These calculated values have been blurred a little, so none is exact.

Evaluating the barrier to migration along the (0 0 1) plane for As migration by the vacancy mechanism in SiC (P63mc, 4H, on Si's site, paired with a vacancy of Si, charge -2, unpaired electrons: 1) with approximate HSE06 gives about 2.7 eV.
Here the impurity segregation energy from the bulk for C_i in the film of the a-Ti0.50(Si,Ge)0.50/Si0.5Ge0.5 contact stack (site 3, neighbors Ti ×1 and Ge ×2, sample #4) is given by approximate r2SCAN (VASP, relaxed) as about -1.27 eV.
The approximate r2SCAN functional places the (-3/0) transition level above the valence band for Al on Hf's site next to C on O's site in HfZrO4 (Pc, an ordered alloy) at about 2.7 eV.
Based on approximate HSE06, the Eb (neutral defects, positive = bound) for a defect pair of Zr replacing Hf and a Hf vacancy defect (ZrHf–VHf) in monoclinic hafnium oxide (remark: the host may rearrange around Zr_Hf–v_Hf(0); the host may rearrange around v_Hf(0)) is estimated at 0.4 eV.
If you need the segregation energy from bulk Si0.25Ge0.75 for Ge on (001)-oriented Si0.25Ge0.75 with As occupying Ge or Si lattice sites at the interface (incorporated dose: 1.59x10^14 at/cm2) (remark: the alloy is an ordered stand-in), approximate r2SCAN gives 0.03 eV.
As for F hopping between interstitial positions in Ir (iridium), the barrier to long-range migration in three dimensions with approximate r2SCAN comes out at 1.71 eV.
For a system consisting of a defect pair of Ca replacing Al and Y replacing Al (CaAl–YAl) in AlN (aluminum nitride), the approximate HSE06 Eb (n-type limit, EF = Ec, positive = bound) is about -0.19 eV.
For a Zn-vacancy complex (ZnSi–VSi) in Si (silicon), the Eb (EF = Ev + Eg/2, positive = bound) at the approximate HSE06 level of theory is 2.2 eV.
Estimated vacancy formation energy (Evf) for diffusion of the Sn_Ru-Vac_Ru complex in Ru (ruthenium) (approximate r2SCAN): 2.8 eV.
With the approximate r2SCAN functional, the minimum energy found with respect to the nearest pair for charge 0 and defect–defect distance 4.55 Å for F on O's site next to N on O's site in ZrSiO4 (I41/amd) works out to 0.4 eV.
As for a defect pair of Ti replacing Hf and a H interstitial defect (Ti_Hf–H_i) in monoclinic HfZrO4 (HZO) (Pc, alloy in an ordered configuration), the metastable (-1/0) acceptor level above the valence band with approximate r2SCAN comes out at 3.6 eV.
When a defect pair of Ca replacing Al and Si replacing Al (CaAl–SiAl) in alpha-alumina (R-3c) (remark: some electrons of Ca_Al–Si_Al(-4) may be the host's own; the host may rearrange around Ca_Al–Si_Al(-4)) is treated with approximate HSE06, the (-4/-2) transition level below the conduction band is about -0.2 eV.
We consider Co hopping between interstitial positions in 4H-silicon carbide (charge state 0, unpaired electrons: 1), for which the approximate HSE06 barrier to migration along the (0 0 1) plane is about 2.06 eV.
Modelling a defect pair of a Si vacancy defect and a H interstitial defect (Vac_Si–H_i) in beta-silicon nitride (P63/m) (remark: the host may rearrange around v_Si–H_i(0); v_Si can rearrange into a lower defect) with approximate HSE06, one finds that the Eb (neutral defects, positive = bound) is 5.1 eV.
Q: What is the approximate HSE06 barrier to long-range migration in three dimensions for diffusion of the Ti_Mg-Vac_Mg complex in MgO (magnesium oxide) (charge state 0)? A: 2.81 eV.
